| compound | symmetry | method | result |
|---|---|---|---|
| (101) ThSiS4 surface | I4_1/a | ML-RPBE | ΔE_O (RPBE) 0.90 eV |
| (111) NdFeGe2 surface | Cmcm | ML-RPBE | ΔE_N (RPBE) 0.05 eV |